* I4/mmm WSi2(001) on Pm-3m LuPd(110): ML-r²SCAN+rVV10 (remark: this method failed a lab check) work of separation 3.17 J/m²
* NaY2Hf4C2N5 (#166): ML-DFT (PBEsol) predicted band gap 0.00 eV